Machine-learning estimates, not calculations

[ML-r2SCAN+rVV10] GeSe(001)/PbTe(110): interfacial work of separation = 0.38 J/m²
[ML-r2SCAN+rVV10] ScB₂(0001)/ZrTe₅(010): interfacial work of separation = 1.85 J/m²
[ML-r2SCAN+rVV10] BaSnO₃(100)/AgGaS₂(101): interfacial work of separation = 1.14 J/m²
[ML-r2SCAN+rVV10] NdZn(110)/TaN(10-10) (P-62m): interfacial work of separation = 3.37 J/m²
[ML-r2SCAN+rVV10] Cmc21 MoP2(010) on C2/c CaAl4O7(110) (remark: this method failed a lab check: work of separation): interfacial work of separation = 1.16 J/m²
[ML-r2SCAN+rVV10] SrMoO₄(001)–Cr(110) interface (remark: this method failed a lab check: a work of adhesion's change between two substrates): interfacial work of separation = 1.52 J/m²
[ML-r2SCAN+rVV10] Pnma Cr3C2(001) on Im-3m Ra(110): interfacial work of separation = 1.6 J/m²
[ML-r2SCAN+rVV10] MoN(10-10)/PtSi(100): interfacial work of separation = 2.83 J/m²
[ML-r2SCAN+rVV10] Pd₂B(101)/MnTiO₃(01-12) (remark: this method failed a lab check: work of separation): interfacial work of separation = 1.71 J/m²
[ML-r2SCAN+rVV10] NaMgF₃(001)/La₂Hf₂O₇(110): interfacial work of separation = 0.83 J/m²
[ML-r2SCAN+rVV10] ThN(100)/SnSb₂Te₄(0001) (remark: this method failed a lab check: work of separation): interfacial work of separation = 1.39 J/m²
[ML-r2SCAN+rVV10] MoP(10-10)/CuCrO₂(1-102) (remark: this method failed a lab check: work of separation): interfacial work of separation = 1.12 J/m²
[ML-r2SCAN+rVV10] ScPt₃(111)/trigonal SiO₂(10-10) (remark: this method failed a lab check: work of separation): interfacial work of separation = 2.84 J/m²
[ML-r2SCAN+rVV10] Cmc21 MoP2(010) on F-43m ZnTe(110) (remark: this method failed a lab check: work of separation): interfacial work of separation = 0.48 J/m²
[ML-r2SCAN+rVV10] Pd(100)/YGa₂(10-11): interfacial work of separation = 3.99 J/m²
[ML-r2SCAN+rVV10] Fm-3m Al(100) on R-3m RbNdSe2(10-11) (remark: this method failed a lab check: work of separation): interfacial work of separation = 0.48 J/m²